According to ML-r2SCAN+rVV10, Fm-3m Cu (110) on top of P2/c CrNbO₄ (010), fit 4 (remark: this method failed a lab check) has a W_sep of 1.33 J/m^2.

At the ML-r2SCAN+rVV10 level, I-42d CuBSe2(110) on P63/mmc InTe(0001) (remark: this method failed a lab check) shows a W_sep of 0.20 J/m^2.

At the ML-r2SCAN+rVV10 level, Fd-3m NdMg2(100) on Ia-3 La2O3(110) (remark: this method failed a lab check) shows a W_sep of 1.38 J/m^2.

At the ML-r2SCAN+rVV10 level, P4/mmm FePt (001) on top of R-3 BiI₃ (01-12) (remark: this method failed a lab check) shows a W_sep of 1.51 J/m^2.

At the ML-r2SCAN+rVV10 level, P63/mmc BaAgSb(10-12) on P4/nmm WO3(001) (remark: this method failed a lab check) shows a W_sep of 1.26 J/m^2.

At the ML-r2SCAN+rVV10 level, Im-3m Li(100) on C2/c BaSiO3(11-1), fit 3 (remark: this method failed a lab check) shows a W_sep of 0.57 J/m^2.

At the ML-r2SCAN+rVV10 level, Fd-3m LuIr₂ (111) on top of C2/m In₂Ge₂O₇ (010) (remark: this method failed a lab check) shows a W_sep of 3.35 J/m^2.

At the ML-r2SCAN+rVV10 level, Fm-3m SrS (100) on top of Fd-3m Si (110), fit 3 (remark: this method failed a lab check) shows a W_sep of 0.58 J/m^2.

According to ML-r2SCAN+rVV10, P6/mmm ScB₂ (0001) on top of Fd-3m C (100), fit 4 (remark: this method failed a lab check) has a W_sep of 5.62 J/m^2.

At the ML-r2SCAN+rVV10 level, P6/mmm LaCu₂ (10-11) on top of Cmcm Ta₃N₅ (001) (remark: this method failed a lab check) shows a W_sep of 2.65 J/m^2.

At the ML-r2SCAN+rVV10 level, I4/mcm Fe2B(101) on P4/nmm NaMgAs(001) (remark: this method failed a lab check) shows a W_sep of 1.01 J/m^2.

At the ML-r2SCAN+rVV10 level, I4/mmm VNi3(112) on Fd-3m C(111) (remark: this method failed a lab check) shows a W_sep of 6.19 J/m^2.